{"formula": "Zn0.3125Cd0.6875Se/MgS heterostructure, pseudomorphic on Ge(110)", "xc": "ML-HSE06+SOC", "remark": "this method failed a lab check", "conduction band lineup (MgS measured from Zn0.3125Cd0.6875Se) [eV]": 1.21}
{"formula": "NiZr2S4", "sg": "Cm", "case": "for T = 300 K", "xc": "ML-r2SCAN", "lattice thermal conductivity κl in the absence of isotopic disorder [W/m·K]": 9.4}
{"formula": "Li2CdSnS4", "sg": "Pmn21", "case": "C on S's site", "xc": "ML-r2SCAN with HSE06 band edges", "remark": "further charges may be stable", "ε(−/0) − Ev [eV]": 2.19}
{"formula": "tetragonal MoSi2(001) on double perovskite Ca3WO6(10-1)", "xc": "ML-r2SCAN+rVV10", "remark": "this method failed a lab check", "work of separation per unit area [J/m²]": 1.90}